ML estimates for materials that may not exist (not simulated directly).

Compound; Space group; Theory; Remark; Result
cubic Pt3Sn; Pm-3m; ML-r2SCAN meta-GGA; -; electron-phonon resistivity at 300 K 38.5 micro-ohm cm
orthorhombic Zr6Ga3Ir7N5; Imm2; ML-r2SCAN+rVV10; -; bulk modulus B_0 246 GPa
Ru in Co at 600 K; -; ML-r2SCAN meta-GGA; -; free energy change per solute atom on segregation from the bulk to grain boundaries -0.23 eV
AlBO3/Si3Ge insulator-semiconductor interface; -; ML-r2SCAN with hybrid band edges; "a learned potential made the glass; this method failed a lab check"; conduction band offset (CBO, barrier for electrons) 2.76 eV